Machine-learning estimates, not calculations

compound	system	functional	binding energy (positive if they attract) (Fermi level at the conduction band's bottom) [eV]
m-hafnia	interstitial hafnium next to a tellurium atom occupying an oxygen lattice site (Hf_i–Te_O)	estimated HSE06	0.91